Approximate values: calculated results with some random noise added.

The value we adopt for the approximate hybrid DFT (HSE06) triple acceptor level (-2/-3) below Ec of the Si_N–V_N complex in β-Si₃N₄ (P6₃/m) is about 0.21 eV.
The approximate hybrid DFT (HSE06) data give the double donor level (+2/+1) below Ec for the V_Be–V_O complex in bromellite (BeO) as about 8.84 eV.
The approximate hybrid DFT (HSE06) value of the double acceptor level (-1/-2) below Ec for the F_O–V_N complex in sinoite (Si₂N₂O) (remark: F_O–v_N can rearrange into a lower defect) is 1.20 eV.
The approximate hybrid DFT (HSE06) functional places the double acceptor level (-1/-2) below Ec for the Li_Zn–N_Se complex in ZnSe at about 1.33 eV.
Estimated donor level (+1/0) below Ec for the S_N–V_B complex in BN (F4̄3m) (remark: S_N–v_B(0) has rearranged away from the named sites) (approximate hybrid DFT (HSE06)): about 4.89 eV.
Our approximate hybrid DFT (HSE06) estimate of the triple acceptor level (-2/-3) below Ec for Ga on Al's site next to a vacancy of Al in alpha-Al2O3 (R-3c) (remark: Ga_Al–v_Al can rearrange into a lower defect) is 5.7 eV.
[approximate hybrid DFT (HSE06)] The transition level (+2/0) below Ec for the P_N–P_N complex in GaN is 1.74 eV.
Density functional theory with approximate hybrid DFT (HSE06) puts the transition level (+3/+1) below Ec for the C_O–F_O complex in β-Ga₂O₃ (C2/m) (remark: the host may rearrange around C_O–F_O(+3)) at 2.46 eV.
System: the S_C–Cᵢ complex in 4H-SiC (remark: S_C–C_i(0) has rearranged away from the named sites; S_C–C_i(-1) has rearranged away from the named sites); functional: approximate hybrid DFT (HSE06); acceptor level (0/-1) below Ec: 0.27 eV.
In the approximate hybrid DFT (HSE06) description of the F_O–La_Hf complex in ZrHfO₄ (Pc, ordered alloy phase), the acceptor level (0/-1) below Ec is about 0.26 eV.
Within approximate hybrid DFT (HSE06), the transition level (+5/+3) below Ec for C on O's site next to Mg on Ga's site in beta-Ga2O3 (C2/m) (remark: C_O–Mg_Ga(+5) has rearranged away from the named sites; C_O–Mg_Ga(+5) may not be converged; the host may rearrange around C_O–Mg_Ga(+3); the host may rearrange around C_O–Mg_Ga(+5)) comes to 2.5 eV.
The double acceptor level (-1/-2) below Ec that approximate hybrid DFT (HSE06) assigns to the La_Zr–Y_Zr complex in zircon (ZrSiO₄) is about 5.6 eV.
We report the approximate hybrid DFT (HSE06) double acceptor level (-1/-2) below Ec for the C_O–C_O complex in β-Ga₂O₃ (C2/m) as 0.52 eV.
For V_O in rutile SnO₂, we find the approximate hybrid DFT (HSE06) donor level (+1/0) below Ec to be about 0.43 eV.
The double acceptor level (-1/-2) below Ec obtained with approximate hybrid DFT (HSE06) for the Ca_Y–N_O complex in cubic Y₂O₃ (Ia3̄) is 2.81 eV.
The approximate hybrid DFT (HSE06) double donor level (+2/+1) below Ec for the P_Ge–Sb_Si complex in zinc-blende SiGe (ordered alloy phase) (remark: P_Ge–Sb_Si(+2) can rearrange into a lower defect) is 0.90 eV.
The triple donor level (+3/+2) below Ec obtained with approximate hybrid DFT (HSE06) for the Fe_Ga–V_N complex in GaN is about 2.92 eV.
